compound, functional, remark, VBO (first layer − the second layer) [eV]
GaSb–Al0.5625Ga0.4375As0.4375Sb0.5625 heterointerface on InP(001), ML-HSE06+SOC, this method failed a lab check, 0.67
Al0.4375Ga0.5625P0.3125Sb0.6875–ZnxMg1−xSe (x = 0.3125) heterointerface on InP(001), ML-HSE06+SOC, this method failed a lab check, 1.89
Al0.5Ga0.5As/In0.0625Al0.9375As0.125P0.875 on Al0.375Ga0.625P(001), ML-HSE06+SOC, this method failed a lab check, 0.83
In0.4375Ga0.5625As0.5P0.5–InxGa1−xSb (x = 0.1875) heterointerface on GaAs(001), ML-HSE06+SOC, this method failed a lab check, -1.33
InxGa1−xAs (x = 0.3125)–In0.125Al0.6875Ga0.1875As0.4375Sb0.5625 heterointerface on GaAs(001), ML-HSE06+SOC, this method failed a lab check, -0.36
Al0.3125Ga0.6875As0.3125Sb0.6875–GaAs heterointerface on In0.5Al0.5As(001), ML-HSE06+SOC, this method failed a lab check, 0.30
Si–ZnS heterointerface on ZnSe(001), ML-HSE06+SOC, this method failed a lab check, 1.24
GaAs–Hg0.125Zn0.875S0.6875Se0.3125 heterointerface on AlAs(001), ML-HSE06+SOC, this method failed a lab check, 1.02
GaP–InxGa1−xP (x = 0.3125) heterointerface on GaAs(001), ML-HSE06+SOC, this method failed a lab check, 0.12
GaAs/GaP on InAs(110), ML-HSE06+SOC, this method failed a lab check, 0.20
AlAs1−xPx (x = 0.125)–In0.1875Ga0.8125As0.3125P0.6875 heterointerface on GaAs(001), ML-HSE06+SOC, this method failed a lab check, -0.37
In0.25Ga0.75As0.6875Sb0.3125–Al0.625Ga0.375As0.375Sb0.625 heterointerface on GaAs0.625Sb0.375(110), ML-HSE06+SOC, this method failed a lab check, 0.05
MgS–AlxGa1−xAs (x = 0.3125) heterointerface on GaAs(001), ML-HSE06+SOC, this method failed a lab check, -2.34
InAs1−xSbx (x = 0.25)–InxGa1−xSb (x = 0.25) heterointerface on GaSb(001), ML-HSE06+SOC, this method failed a lab check, -0.40
Al0.6875Ga0.3125As/Al0.125Ga0.875As0.8125Sb0.1875 on In0.0625Ga0.9375As(001), ML-HSE06+SOC, this method failed a lab check, -0.61
InxGa1−xAs (x = 0.5625)–InP heterointerface on In0.625Al0.375P(001), ML-HSE06+SOC, this method failed a lab check, 0.49
Zn0.25Mg0.75Se/GaAs0.1875Sb0.8125 on InP(001), ML-HSE06+SOC, this method failed a lab check, -2.23
In0.5625Al0.125Ga0.3125P–ZnTe heterointerface on AlSb(110), ML-HSE06+SOC, this method failed a lab check, -0.05
InxGa1−xP (x = 0.6875)–ZnxCd1−xSe (x = 0.625) heterointerface on InP(001), ML-HSE06+SOC, this method failed a lab check, 0.44
Hg0.6875Zn0.3125S0.6875Te0.3125–CdS heterointerface on ZnTe(001), ML-HSE06+SOC, this method failed a lab check, 0.87
Al0.125Ga0.875As0.375P0.625–GaAs1−xSbx (x = 0.125) heterointerface on GaAs(001), ML-HSE06+SOC, this method failed a lab check, -0.46
InxGa1−xSb (x = 0.3125)–In0.8125Al0.1875As0.5Sb0.5 heterointerface on In0.25Al0.75Sb(001), ML-HSE06+SOC, this method failed a lab check, 0.33
Al0.625Ga0.375As0.125Sb0.875–AlAs1−xSbx (x = 0.8125) heterointerface on GaSb(001), ML-HSE06+SOC, this method failed a lab check, 0.20
In0.5Ga0.5As0.9375Sb0.0625–InxGa1−xAs (x = 0.4375) heterointerface on InP(110), ML-HSE06+SOC, this method failed a lab check, 0.07
HgSe/MgS on ZnSe(110), ML-HSE06+SOC, this method failed a lab check, 2.20
AlxGa1−xAs (x = 0.5)–InxGa1−xP (x = 0.3125) heterointerface on GaAs(110), ML-HSE06+SOC, this method failed a lab check, 0.14
InxGa1−xAs (x = 0.1875)–GaAs1−xSbx (x = 0.1875) heterointerface on InAs(001), ML-HSE06+SOC, this method failed a lab check, -0.14
Ge–AlxGa1−xAs (x = 0.0625) heterointerface on GaP(110), ML-HSE06+SOC, this method failed a lab check, 0.66
ZnO–In0.125Al0.375Ga0.5N heterointerface on GaN(0001), ML-HSE06+SOC, this method failed a lab check, 0.20
In0.5625Al0.3125Ga0.125As/In0.75Al0.25P on InAs(110), ML-HSE06+SOC, this method failed a lab check, 0.26
In0.0625Al0.125Ga0.8125As0.875Sb0.125–Si1−xGex (x = 0.21875) heterointerface on GaAs(110), ML-HSE06+SOC, this method failed a lab check, 0.13
In0.125Ga0.875As0.1875Sb0.8125/In0.875Al0.125P0.6875Sb0.3125 on GaSb(001), ML-HSE06+SOC, this method failed a lab check, 0.44